Machine-learning estimates, not calculations

* h-BN, complex of Ba substituting for B and a missing N atom: ML-estimated HSE06 pair binding energy (Ba_B(0) + v_N(+1) → Ba_B–v_N(+1)) 4.55 eV
* rutile GeO2, V_Ge defect as a nearest neighbour of S at a site normally held by O: ML-predicted HSE06 complex binding energy, S_O(0) + v_Ge(-1) → S_O–v_Ge(-1) 3.99 eV
* cubic In2O3, S_O-N_i pair: ML-estimated HSE06 binding energy at E_F = the host's own trapped hole's level -2.24 eV
* α-quartz SiO2, Al at a site normally held by Si with the H_i defect as its nearest neighbour: ML-estimated HSE06 binding energy in the neutral charge state 5.93 eV
* zinc-blende GaAs, Ge atom occupying a Ga site beside a C_As substitution: ML-HSE06 binding energy (positive if they attract) (between neutral defects) 1.69 eV
* SiGe, ordered as zinc blende (the real alloy is random), B_Si-P_Si complex: estimated HSE06 binding energy of the complex formed via B_Si(-1) + P_Si(+1) → B_Si–P_Si(0) 0.28 eV
* zinc-blende InP (F-43m), O on P's site next to interstitial Cr: ML-estimated HSE06 binding energy with the Fermi level at the conduction band's bottom 0.68 eV
* 3C-SiC, Sc_C substitutional defect next to S occupying one Si site: surrogate HSE06 binding energy for all-neutral constituents 2.74 eV
* baddeleyite (ZrO2), magnesium atom occupying a zirconium site paired with tellurium on the oxygen site: ML-HSE06 equilibrium binding energy at the conduction band's bottom 0.94 eV
* HfZrO4 (Pc), K_Hf-Y_Hf pair, an ordered alloy: ML-estimated HSE06 binding energy (positive if they attract) (K_Hf(0) + Y_Hf(-1) → K_Hf–Y_Hf(-1)) 0.07 eV
* cubic Sc2O3 (Ia-3), In on Sc's site next to N on O's site: surrogate HSE06 neutral complex dissociation energy 0.2 eV
* alpha-Ge, pair made of a tellurium substitutional and an interstitial vanadium atom: ML-hybrid DFT (HSE06) association energy for Fermi level at the conduction band minimum (positive if bound) 0.64 eV
* zinc-blende ZnSe, Ge on Zn's site next to interstitial H: estimated HSE06 binding energy of the neutral pair 0.96 eV
* α-Al2O3, potassium substituting for aluminum next to a hydrogen atom at an interstitial site: ML-HSE06 charge-conserving binding energy for K_Al(-1) + H_i(+1) → K_Al–H_i(0) 1.41 eV
* orthorhombic Si2N2O, Nb_Si-V_Si complex: estimated HSE06 binding energy when E_F lies at mid-gap 2.84 eV
* diamond cubic Si (Fd-3m), one Sc atom in place of a host Si atom next to substitutional F on the Si site: ML-HSE06 binding energy associated with F_Si(+2) + Sc_Si(0) → F_Si–Sc_Si(+2) 2.72 eV
* monoclinic HfO2, substitutional La on the Hf site in the first coordination shell of one Ag atom in place of a host Hf atom: ML-HSE06 binding energy (positive if they attract) (Ag_Hf(-3) + La_Hf(-1) → Ag_Hf–La_Hf(-4)) -0.28 eV
* GaSb-I, extra, interstitial Sb atom beside Na substituting for Ga: surrogate HSE06 neutral complex dissociation energy 1.29 eV
* 2H-molybdenum disulfide, interstitial vanadium complexed with an oxygen atom occupying a sulfur lattice site: ML-estimated HSE binding energy (positive if they attract) (O_S(0) + vanadium_i(+1) → O_S–vanadium_i(+1)) 0.2 eV
* wurtzite GaN, S_N-Y_Ga pair: estimated HSE06 fixed-charge binding energy for S_N(+1) + Y_Ga(0) → S_N–Y_Ga(+1) -0.15 eV
* β-Ga2O3, Ag on Ga's site next to Ca on Ga's site: ML-HSE06 neutral complex dissociation energy 0.62 eV
* InGaZnO4 (P2/m), As_O-Sn_Ga pair, an ordered alloy: ML-estimated HSE06 binding energy, neutral complex from neutral partners 1.46 eV
* hexagonal La2O3 (P-3m1), In-on-La substitution with the C-on-O substitution as its nearest neighbour: ML-estimated HSE06 fixed-charge binding energy for C_O(-1) + In_La(0) → C_O–In_La(-1) 0.82 eV
* MgO (Fm-3m), Sn substituting for Mg and K substituting for Mg side by side: surrogate HSE06 energy lowering upon pairing, K_Mg(0) + Sn_Mg(+2) → K_Mg–Sn_Mg(+2) 0.34 eV